Within ML-r2SCAN meta-GGA, Ba3Rh4Ta4 [#217] is found to have a permittivity at 633 nm (ε2) of 19.
NbCrB4Ru [Pmc21] was studied in ML-r2SCAN meta-GGA, where its spin polarisation at Fermi level equals 1 %.
Within ML-r2SCAN meta-GGA, LiAgS [#31] is found to have a distance to the next conduction band of 0.9 eV.
Within ML-r2SCAN meta-GGA, Cu23Si7Ag2Au31 [#31] is found to have a reflectance (450 nm) of 54 %.
Within ML-r2SCAN meta-GGA, Al2Hf3N4 [#164] is found to have a vibrational free energy (298 K) of 38 meV/atom.
Within ML-r2SCAN with HSE06's shift, amorphous Pd90Ba7Ta3 oxide (remark: a learned potential made the glass; this method failed a lab check) is found to have a refractive index at 633 nm of 2.26.
Within ML-r2SCAN meta-GGA, ScRh2Ga [#139] is found to have a transverse sound speed of 3.0 km/s.
Within ML-r2SCAN+U, the (101) surface of Sr2GaMoO6 [I4/mmm] is found to have a tensile surface stress averaged over directions of -1.3 N/m.
Pr2ZrO5 [#62] (evaluated at temperature T = 300 K) was studied in ML-r2SCAN meta-GGA, where its median lifetime (heat carriers) equals 14 ps.
KLaCr2O8 [#14] was studied in ML-r2SCAN meta-GGA, where its electron density of states mass equals 10 m_e.
Sc2CoAgN [#123] was studied in ML-r2SCAN meta-GGA, where its reflectance (633 nm) equals 45 %.
A V_Sr center in Sr3Ga2As4 [#15] was studied in ML-r2SCAN with HSE06 band edges (remark: further charges may be stable), where its transition level below conduction band (0/-1) equals 1.4 eV.
Ga2GeS [#122] was studied in ML-r2SCAN and r2SCAN+rVV10, where its highest polar longitudinal frequency equals 330 cm-1.
Within ML-r2SCAN meta-GGA, CuGe2O5 [#15] is found to have a vibrational free energy (600 K) of -25 meV/atom.
Within ML-r2SCAN meta-GGA, Sr2Ga3Al4W [#115] is found to have an absorption of a small sphere in water (400 to 700 nm) of 12 μm²/μm³.
Ti3Al8O13 [#157] was studied in ML-r2SCAN+U and HSE06, where its ionic permittivity equals 6.
Within ML-r2SCAN+rVV10 shifted to the HSE06 gap, Sr3CaAs2S9 [#2] is found to have a refractive index at 589 nm (along c) of 2.4.
CaCdS2 [#62] was studied in ML-r2SCAN+rVV10, where its isochoric specific heat at 298 K equals 0.43 J/(g K).
SrMgSbF [#129] was studied in ML-r2SCAN meta-GGA, where its strongest infrared line equals 217 cm-1.
Within ML-r2SCAN+U and HSE06, La3ReO7 [#19] is found to have a highest polar longitudinal frequency of 740 cm-1.
A Si_i center in ZnSiP2 [#10] was studied in ML-r2SCAN with HSE06 band edges (remark: further charges may be stable), where its transition level below conduction band (0/-1) equals 0.2 eV.
PdAu2F8 [#14] (evaluated at temperature T = 300 K) was studied in ML-r2SCAN meta-GGA, where its lattice thermal conductivity in 100 nm grains equals 1.6 W/(m K).
Within ML-r2SCAN+rVV10 and r2SCAN, ZnIn2O2S2 [#5] is found to have a total infrared intensity of 3489 km/mol.
Within ML-r2SCANh, K2HfTe3 [#26] is found to have a net moment of 0.00 μB/atom.
Within ML-r2SCAN shifted to the HSE06 gap+SOC, O8AuBi5 [#82] is found to have a refractive index at long wavelengths of 2.5.
La2Ce6Zn6Co [#1] was studied in ML-r2SCAN meta-GGA, where its log moment slope with log volume equals 2.9.
Within ML-r2SCAN meta-GGA, IrCuAl2 [#123] is found to have a lowest plasmon of 20 eV.
Fm-3m LiF(100) covered by P6_3/m Ti3Se4(10-10) was studied in ML-r2SCAN+rVV10, where its shortest distance across equals 2.1 Å.
Cu2Ni3Sn2S5 [R-3m] was studied in ML-r2SCAN meta-GGA, where its permittivity at 633 nm (ε2) equals 17.
Sr3La3Zn8 [Immm] was studied in ML-r2SCAN meta-GGA, where its colour CIELAB (L*) equals 84.
Within ML-r2SCAN meta-GGA, ordered Ba0.5Sr0.5Pa6 [#15] is found to have a states at the Fermi level of 1.5 per eV per atom.
Within ML-r2SCAN+rVV10, Cs2GeI2N2 [#5] is found to have a distance to the next valence band of 0.11 eV.